Machine-learning estimates, not calculations

Q: What does surrogate HSE06 give for a complex of O at a C site and Zn replacing a C atom in 3C-SiC?
A: The stabilization energy of the pair in O_C(+2) + Zn_C(0) → O_C–Zn_C(+2) is 0.99 eV.

Q: What does ML-predicted HSE06 give for zinc substituting for aluminum next to a missing oxygen atom in theta-Al2O3?
A: The fixed-charge binding energy (q = +1) is 1.78 eV.

Task: estimate the ML-predicted HSE06 result for Ca on the In sublattice immediately neighbouring a single Y atom replacing In in bixbyite In2O3.
Answer: binding energy (positive if they attract) (Fermi level at mid-gap) 0.01 eV

Q: What does surrogate HSE06 give for an interstitial Na atom in the first coordination shell of H at an interstitial site in silicon?
A: The binding energy (positive if they attract) (H_i(+1) + Na_i(+1) → H_i–Na_i(+2)) is -0.32 eV.

Task: estimate the ML-HSE06 result for W on Ga's site next to interstitial Ga in wurtzite GaN (space group P63mc).
Answer: fixed-charge binding energy (q = +1) 1.78 eV

Task: estimate the ML-HSE06 result for the P_O-Ti_Hf complex in polar orthorhombic HfO2.
Answer: association energy for P_O(+5) + Ti_Hf(0) → P_O–Ti_Hf(+5) 1.51 eV

Q: What does surrogate HSE06 give for Ag in place of one Ge atom paired with Ti in place of one Ge atom in hexagonal GeO2?
A: The reaction energy gain for Ag_Ge(+1) + Ti_Ge(+1) → Ag_Ge–Ti_Ge(+2) is 0.44 eV.

Q: What does estimated HSE06 give for interstitial C next to interstitial Na in α-quartz SiO2?
A: The energy released by the reaction C_i(-1) + Na_i(+1) → C_i–Na_i(0) is 1.98 eV.

Q: What does ML-HSE06 give for a nearest-neighbor pair of an extra, interstitial K atom and an In atom occupying a Zr site in baddeleyite (ZrO2)?
A: The binding energy when E_F lies at the host's own trapped hole's level is 0.07 eV.

Q: What does estimated HSE06 give for a nearest-neighbor pair of a vacancy on the In site and a Ca_Zn substitution in InGaZnO4 (space group P2/m) (an ordered alloy)?
A: The binding energy for all-neutral constituents is 0.38 eV.

Task: estimate the ML-HSE06 result for the first-neighbour pair formed by Si occupying one P site and the Ga-on-P substitution in zinc-blende InP (space group F-43m).
Answer: reaction energy gain for Ga_P(+4) + Si_P(-1) → Ga_P–Si_P(+3) 1.22 eV

Task: estimate the ML-HSE06 result for the first-neighbour pair formed by one Fe atom in an interstitial position and Ni at an interstitial site in wurtzite AlN.
Answer: equilibrium binding energy at mid-gap 0.44 eV

Q: What does ML-estimated HSE06 give for a single Sn atom replacing Zn in the first coordination shell of interstitial Zn in wurtzite ZnO?
A: The binding energy of the pair in charge state +4 is -1.9 eV.